Values estimated by a neural network for possibly hypothetical materials.

When I4/mmm Hf3Te2(001) on P2/c ScNbO4(010) is calculated with ML-r²SCAN+rVV10 with HSE06 band edges (remark: this method failed a lab check), the barrier height ΦBn is 1.62 eV. When a Re(101̄0) (P6₃/mmc) contact on MnS(100) (Fm3̄m) is calculated with ML-r²SCAN+rVV10 with HSE06 band edges (remark: this method failed a lab check), the barrier height ΦBn is 1.38 eV. When Fm-3m Pt(100) on Fd-3m Y2Ti2O7(110) is calculated with ML-r²SCAN+rVV10 with HSE06 band edges (remark: this method failed a lab check), the barrier height ΦBn is 1.40 eV. When P63/mmc TaS2(0001) on P2/c YTaO4(001), fit 2 is calculated with ML-r²SCAN+rVV10 with HSE06 band edges (remark: this method failed a lab check), the barrier height ΦBn is 3.01 eV. We ran ML-r²SCAN+rVV10 with HSE06 band edges on a Pt(111) (Fm3̄m) contact on LiAlSi(100) (F4̄3m) (remark: this method failed a lab check) and found that its barrier height ΦBn is 0.34 eV. When Pm-3m PrMg(100) on P63mc CdSe(10-10) is calculated with ML-r²SCAN+rVV10 with HSE06 band edges (remark: this method failed a lab check; 4f levels left out), the barrier height ΦBn is -0.24 eV. We ran ML-r²SCAN+rVV10 with HSE06 band edges on an AuSn(101̄0) (P6₃/mmc) contact on InAs(110) (F4̄3m) (remark: this method failed a lab check) and found that its barrier height ΦBn is -0.25 eV. When a NiSi(001) (Pnma) contact on La₂Sn₂O₇(100) (Fd3̄m) is calculated with ML-r²SCAN+rVV10 with HSE06 band edges (remark: this method failed a lab check), the barrier height ΦBn is 0.67 eV. We ran ML-r²SCAN+rVV10 with HSE06 band edges on a Pt₆Si₅(001) (P2₁/m) contact on As₂Te₃(100) (C2/m) (remark: this method failed a lab check) and found that its barrier height ΦBn is 0.24 eV. We ran ML-r²SCAN+rVV10 with HSE06 band edges on a PtSe₂(0001) (P3̄m1) contact on Ag₂ZnSiO₄(010) (Pc) (remark: this method failed a lab check) and found that its barrier height ΦBn is 0.95 eV. We ran ML-r²SCAN+rVV10 with HSE06 band edges on a Li(100) (Im3̄m) contact on KAlF₄(001) (P4/mbm) (remark: this method failed a lab check) and found that its barrier height ΦBn is 3.51 eV. We ran ML-r²SCAN+rVV10 with HSE06 band edges on a TiRu(111) (Pm3̄m) contact on GeO₂(101̄0) (P3₁21) (remark: this method failed a lab check) and found that its barrier height ΦBn is 0.79 eV. When a Mo₅Si₃(110) (I4/mcm) contact on SiS₂(010) (Ibam) is calculated with ML-r²SCAN+rVV10 with HSE06 band edges (remark: this method failed a lab check), the barrier height ΦBn is 1.73 eV. When Fm-3m Au(100) on Fm-3m MgS(100), fit 2 is calculated with ML-r²SCAN+rVV10 with HSE06 band edges (remark: this method failed a lab check), the barrier height ΦBn is 1.86 eV. When an In(101) (I4/mmm) contact on MgI₂(0001) (P3̄m1), lattice match 2 is calculated with ML-r²SCAN+rVV10 with HSE06 band edges (remark: this method failed a lab check), the barrier height ΦBn is 1.15 eV. We ran ML-r²SCAN+rVV10 with HSE06 band edges on a SrSn(111) (Cmcm) contact on GdVO₄(100) (I4₁/amd) (remark: this method failed a lab check; 4f levels left out) and found that its barrier height ΦBn is 0.32 eV. We ran ML-r²SCAN+rVV10 with HSE06 band edges on P-62m TaN(10-10) on I-42m Ag2BaGeS4(100) (remark: this method failed a lab check) and found that its barrier height ΦBn is 0.95 eV. We ran ML-r²SCAN+rVV10 with HSE06 band edges on a Ta(100) (Im3̄m) contact on RuGa₂(001) (Fddd) (remark: this method failed a lab check) and found that its barrier height ΦBn is 0.87 eV. When P-31m Ta2N(10-10) on Cc Cu2GeSe3(010) is calculated with ML-r²SCAN+rVV10 with HSE06 band edges (remark: this method failed a lab check), the barrier height ΦBn is -0.03 eV. When a TiN(100) (Fm3̄m) contact on PtF₄(110) (Fdd2) is calculated with ML-r²SCAN+rVV10 with HSE06 band edges (remark: this method failed a lab check), the barrier height ΦBn is 1.31 eV. When a NbAs(001) (I4₁md) contact on BeSe(100) (F4̄3m) is calculated with ML-r²SCAN+rVV10 with HSE06 band edges (remark: this method failed a lab check), the barrier height ΦBn is 1.66 eV. When a PtSe₂(0001) (P3̄m1) contact on TlErS₂(0001) (R3̄m), lattice match 2 is calculated with ML-r²SCAN+rVV10 with HSE06 band edges (remark: this method failed a lab check; 4f levels left out), the barrier height ΦBn is 1.95 eV. When Im-3m K(110) on Fm-3m K2S(110), fit 2 is calculated with ML-r²SCAN+rVV10 with HSE06 band edges (remark: this method failed a lab check), the barrier height ΦBn is 0.49 eV. We ran ML-r²SCAN+rVV10 with HSE06 band edges on P-6m2 MoP(10-10) on I-42m Ag2BaGeS4(110), fit 2 (remark: this method failed a lab check) and found that its barrier height ΦBn is 1.06 eV. When Fm-3m NbN(100) on Pnma PbCl2(001) is calculated with ML-r²SCAN+rVV10 with HSE06 band edges (remark: this method failed a lab check), the barrier height ΦBn is 0.43 eV. We ran ML-r²SCAN+rVV10 with HSE06 band edges on a Ti₃SiC₂(0001) (P6₃/mmc) contact on Y₂Si₂O₇(010) (C2/m) (remark: this method failed a lab check) and found that its barrier height ΦBn is 1.40 eV. We ran ML-r²SCAN+rVV10 with HSE06 band edges on Pm-3m FeRh(100) on P42/mnm MgF2(101) (remark: this method failed a lab check) and found that its barrier height ΦBn is 2.97 eV. When a NbSe₂(0001) (P6₃/mmc) contact on YPtSb(110) (F4̄3m) is calculated with ML-r²SCAN+rVV10 with HSE06 band edges (remark: this method failed a lab check), the barrier height ΦBn is 0.67 eV. We ran ML-r²SCAN+rVV10 with HSE06 band edges on a Nb₆C₅(110) (C2/m) contact on AlGaZnO₄(112̄0) (R3m) (remark: this method failed a lab check) and found that its barrier height ΦBn is 0.91 eV. We ran ML-r²SCAN+rVV10 with HSE06 band edges on a SrPd₅(101̄0) (P6/mmm) contact on InGa₃N₄(010) (Cm) [wurtzite (11-20)] (remark: this method failed a lab check) and found that its barrier height ΦBn is 0.75 eV. When a Nb(110) (Im3̄m) contact on PbBr₂(001) (Pnma) is calculated with ML-r²SCAN+rVV10 with HSE06 band edges (remark: this method failed a lab check), the barrier height ΦBn is 0.58 eV. We ran ML-r²SCAN+rVV10 with HSE06 band edges on a RuO₂(100) (P4₂/mnm) contact on Gd₂O₃(110) (Ia3̄) (remark: this method failed a lab check; 4f levels left out) and found that its barrier height ΦBn is 3.08 eV.